Machine-learning estimates, not calculations

A vacancy on the O sublattice and an extra Si atom between lattice sites side by side in alpha-quartz SiO2 was studied in ML-HSE06 (remark: shallow levels aren't counted), where its energy of the 0/-1 transition above the valence band top equals 6.56 eV.

A Cu atom occupying a C site paired with Sc replacing a Si atom in 4H-SiC [P63mc] was studied in ML-HSE06 (remark: shallow levels aren't counted), where its -1/-2 level relative to the VBM equals 1.93 eV.

Within ML-predicted HSE06, the 1NN complex of Si substituting for Zr with one Fe atom in an interstitial position in monoclinic ZrO2 [P21/c] (remark: shallow levels aren't counted) is found to have a thermodynamic charge transition level (+3/+2) from the valence band of 1.69 eV.

A single Ag atom replacing Y next to a single La atom replacing Y in bixbyite Y2O3 was studied in surrogate HSE06 (remark: shallow levels aren't counted), where its E(-1/-2) − E_VBM equals 1.83 eV.